Calculated results with some random noise added

approximate HSE06 run on 4H-SiC (P63mc), C on Si's site next to Cl on C's site (remark: C_Si–Cl_C can rearrange into a lower defect) finished: transition level above valence band (+3/+2) = 0.95 eV
approximate HSE06 run on monoclinic HfO₂, Nᵢ migration, 3- charge state (remark: The r2SCAN search in 96 sites also met a path whose top is at only about 1.3 eV) finished: migration barrier (within the (1 0 0) plane) = 2.82 eV
approximate HSE06 run on wurtzite GaN (P63mc), C on Ga's site next to Mn on Ga's site finished: binding energy (positive if they attract) (C_Ga(+1) + Mn_Ga(+2) → C_Ga–Mn_Ga(+3)) = 0.32 eV
approximate HSE06 run on alpha-Al₂O₃ (R3̄c), vacant Al site neighboring F incorporated on the O sublattice (remark: v_Al can rearrange into a lower defect) finished: binding energy (positive if they attract) (between neutral defects) = 8.29 eV